README: all listed values are machine-learned estimates of what the stated method would give and should not be cited as calculations or measurements. Some random noise has been added.

Based on ML-estimated r²SCAN, the dopant segregation energy (best interface site relative to the semiconductor interior, negative if the interface is preferred) for Bi on a host lattice site where ErBi (relaxed from COD 1539423) meets Si(111) (remark: an idealized interface) is estimated at about -1.52 eV.
The entry for the NiAl(110)/YB2(10-11) (aluminium diboride type) stack with Al at a coverage of 0.38 ML between the layers (remark: this method has passed no lab check, and failed one on pairs that react) records the ML-estimated r2SCAN+rVV10 work of separation as 2.3 J m⁻².
ML-estimated HSE E_bind (neutral defects, positive if bound) for a scandium–manganese defect pair (Sc_i–Mn_Si) in zinc-blende Si0.5Ge0.5 (long-range-ordered alloy): 2.1 eV.
Q: What is the ML-estimated r²SCAN relaxed work of separation (impurity left on the energetically preferred surface) for the Ru(0001)/ZrC(110) (rock salt type) boundary decorated with P at a coverage of 0.50 ML (remark: not checked against measurements)? A: about 2.67 J m⁻².
Entry for the first-neighbour pair formed by the vanadium adatom and substitutional Ga on the Te site in ML MoTe2 (remark: all defects neutral): ML-estimated HSE pair binding energy = 1.3 eV.
At the ML-estimated HSE level, the binding energy (positive if they attract) (between neutral defects) for a vacant selenium site neighboring arsenic substituting for zinc in cubic zinc monoselenide is 2.6 eV.
ML-estimated r²SCAN puts the segregation energy (best interface site versus semiconductor bulk, negative values favour pile-up) for S at a site normally held by Si at the interface that Si(100) forms with TiPdGe (relaxed from COD 8102974) (remark: an idealized interface) at -2.4 eV.
With exchange and correlation described by ML-estimated r²SCAN, the work of separation (relaxed separated slabs minus the joined interface, per unit area, with the impurity on its preferred side) for Ag(111) on SiO2(111) (α-cristobalite structure) with 5.7 atoms/nm² of S between them (remark: not checked against measurements) is 0.07 J m⁻².
We report the ML-estimated HSE Eb (neutral pair from neutral constituents, positive = bound) for a Hf–S defect pair (Hfᵢ–S_O) in monoclinic zirconium(IV) oxide (P2₁/c) as 0.2 eV.
The dopant segregation energy obtained with ML-estimated r²SCAN for interstitial Mo sitting between the Cr film and the SiGe(100) surface (remark: an idealized interface) is -2.09 eV.
When the Nb(110)/Ta2C(0001) (anti-CdI2 type) boundary decorated with O at an areal density of 6.0 nm^-2 (remark: this method has passed no lab check, and failed one on pairs that react) is treated with ML-estimated r2SCAN+rVV10, the relaxed separation work (lower of the values for leaving the impurity on the film or on the substrate) is about 3.61 J m⁻².
The ML-estimated HSE binding energy (positive if they attract) (between neutral defects) for the Au_Ge-Mg_Ge complex in α-Ge is 1.5 eV.
In this work, the binding energy (positive if they attract) (between neutral defects) for a defect pair of the Ni interstitial and a Sb atom occupying an As lattice site in CuAu-I ordered InGaAs₂ (ordered alloy) at the ML-estimated HSE level is 0.4 eV.
If you need the best-site segregation energy for an extra Pt atom between lattice sites sitting between the WP2 film and the Si(111) surface (remark: an idealized interface), ML-estimated r²SCAN gives -2.21 eV.
The predicted interfacial segregation energy (energy at the preferred interface site, taking the semiconductor interior as zero) for a substitutional B atom sitting between the Au film and the Ge(111) surface (remark: an idealized interface), using ML-estimated r²SCAN, is 0.4 eV.
